crystal	functional	remark	work of separation W_sep [J m⁻²]
InGaSb2(100) [zincblende (110)] with a BaTe(100) overlayer	ML-r²SCAN+rVV10	this method failed a lab check	0.4
Au(100) with an As2O5(100) overlayer, lattice match 2	ML-r²SCAN+rVV10	this method failed a lab check	0.9
Ru(0001) with a Bi2O2Se(103) overlayer	ML-r²SCAN+rVV10	this method failed a lab check	2.0
InGaN2(010) [wurtzite (10-10)] with a MgGeN2(100) overlayer	ML-r²SCAN+rVV10	this method failed a lab check	2.3
Fm-3m Co2MnSi(211) on Fm-3m NaH(100)	ML-r²SCAN+rVV10	this method failed a lab check	1.1
Rh2P(111) with a Ba2ZnN2(001) overlayer	ML-r²SCAN+rVV10	this method failed a lab check	1.4
Rh2S3(100) with an AlInAs2(001) [zincblende (100)] overlayer	ML-r²SCAN+rVV10	this method failed a lab check	1.2
PtCoO2(0001) with a BaS(100) overlayer, lattice match 2	ML-r²SCAN+rVV10	this method failed a lab check	2.2
tetragonal HfO2(001) with a Ni3P(100) overlayer	ML-r²SCAN+rVV10	this method failed a lab check	1.3
Pnma TaVO5(100) on P-3m1 CaO2H2(0001)	ML-r²SCAN+rVV10	this method failed a lab check	0.3
Fm-3m Al(110) on I222 Ag2BaSnSe4(010), fit 2	ML-r²SCAN+rVV10	this method failed a lab check	0.9
RbMnF3(100) with a MgB9N(0001) overlayer	ML-r²SCAN+rVV10	this method failed a lab check	1.1
Zn(0001) with a Ti5Si4(001) overlayer	ML-r²SCAN+rVV10	this method failed a lab check	2.4
HfRu(110) with a LuRh2(100) overlayer	ML-r²SCAN+rVV10	this method failed a lab check	4.1
SrSnO3(010) with a ThIr5(0001) overlayer	ML-r²SCAN+rVV10	this method failed a lab check	2.8
Pnma SrHfO3(001) on P21/m HfS3(001)	ML-r²SCAN+rVV10	this method failed a lab check	0.4
Pnma BaH2(100) on F-43m InP(100)	ML-r²SCAN+rVV10	this method failed a lab check	1.4
Th3InAs(100) (Pm-3m) with a NiGe(001) overlayer	ML-r²SCAN+rVV10	this method failed a lab check	2.8
P-62m Pt2Ge(10-10) on Fm-3m BaTe(100)	ML-r²SCAN+rVV10	this method failed a lab check	1.2
hexagonal BN(0001) with a W2B(001) overlayer	ML-r²SCAN+rVV10	this method failed a lab check	0.8
I4/mcm SrS2(001) on Pnma BaCu2S2(100), fit 2	ML-r²SCAN+rVV10	this method failed a lab check	1.4
Ca3WO6(001) with a Pd(111) overlayer	ML-r²SCAN+rVV10	this method failed a lab check	1.4
monoclinic BiVO4(010) with a trigonal La2O3(01-11) overlayer, lattice match 3	ML-r²SCAN+rVV10	this method failed a lab check	1.2
RuAs2(010) with a TiAl(101) overlayer	ML-r²SCAN+rVV10	this method failed a lab check	2.7
NaMgAs(001) with an YOF(0001) overlayer	ML-r²SCAN+rVV10	this method failed a lab check	0.3
Sb2TeSe2(0001) with a NbAu2(10-10) overlayer	ML-r²SCAN+rVV10	this method failed a lab check	2.2
InN(0001)A with a ScPt(110) overlayer	ML-r²SCAN+rVV10	this method failed a lab check	2.8
SrNb2O6(101) with a PtF4(110) overlayer	ML-r²SCAN+rVV10	this method failed a lab check	1.2
Lu2O3(110) with a Sn(100) overlayer	ML-r²SCAN+rVV10	this method failed a lab check	0.8
C2/c LaNbO4(110) on Pm-3m BaSnO3(110), fit 2	ML-r²SCAN+rVV10	this method failed a lab check	1.2
PdSe(001) with a Na(110) overlayer	ML-r²SCAN+rVV10	this method failed a lab check	1.7
P2/c GdTaO4(001) on P42/mnm SnO2(110), fit 2	ML-r²SCAN+rVV10	this method failed a lab check	1.5